Output of a DFT surrogate

- CaAu2In (space group P63/mmc): ML-r²SCAN absorptive part ε$_2$ of the interband dielectric function averaged from 800 to 2500 nm 33.5
- Sc$_4$COS$_2$ (space group P2/m): ML-r²SCAN absorptive part ε$_2$ of the interband dielectric function averaged from 800 to 2500 nm 8.9
- Sr$_5$Ho$_2$In$_3$Si$_6$ (space group C2/m): ML-r²SCAN absorptive part ε$_2$ of the interband dielectric function averaged from 800 to 2500 nm 17.1
- ScSi$_2$Pt$_{10}$Rh$_2$ (space group Immm): ML-r²SCAN absorptive part ε$_2$ of the interband dielectric function averaged from 800 to 2500 nm 55.0
- MgBMo6Pt (space group P2/m): ML-r²SCAN absorptive part ε$_2$ of the interband dielectric function averaged from 800 to 2500 nm 58.4
- LiCo$_2$Rh (space group P3m1): ML-r²SCAN absorptive part ε$_2$ of the interband dielectric function averaged from 800 to 2500 nm 40.6
- BaMgAgAl (space group R3m): ML-r²SCAN absorptive part ε$_2$ of the interband dielectric function averaged from 800 to 2500 nm 27.6
- Ti2TaZn4 (space group Fd-3m): ML-r²SCAN absorptive part ε$_2$ of the interband dielectric function averaged from 800 to 2500 nm 39.4
- Sr$_2$MgZnBi$_4$ (space group I$\bar{4}$m2): ML-r²SCAN+rVV10 absorptive part ε$_2$ of the interband dielectric function averaged from 800 to 2500 nm 5.7
- MnCrNi$_4$GePd (space group P$\bar{3}$m1): ML-r²SCAN absorptive part ε$_2$ of the interband dielectric function averaged from 800 to 2500 nm 40.2
- SrIrAl$_3$ (space group Imma): ML-r²SCAN absorptive part ε$_2$ of the interband dielectric function averaged from 800 to 2500 nm 17.7
- Ba$_4$SbP$_2$ (space group I$\bar{4}$2d): ML-r²SCAN+rVV10 absorptive part ε$_2$ of the interband dielectric function averaged from 800 to 2500 nm 4.7
- ZrVB$_4$ (space group Immm): ML-r²SCAN absorptive part ε$_2$ of the interband dielectric function averaged from 800 to 2500 nm 36.4
- RhSb2 (space group I4/mcm): ML-r²SCAN absorptive part ε$_2$ of the interband dielectric function averaged from 800 to 2500 nm 23.8
- Ni$_7$Pt$_2$Sn$_2$ (space group Imm2): ML-r²SCAN absorptive part ε$_2$ of the interband dielectric function averaged from 800 to 2500 nm 51.9
- Ti$_2$Fe$_4$Co$_4$Ni$_3$ (space group P6$_3$/mmc): ML-r²SCAN absorptive part ε$_2$ of the interband dielectric function averaged from 800 to 2500 nm 45.8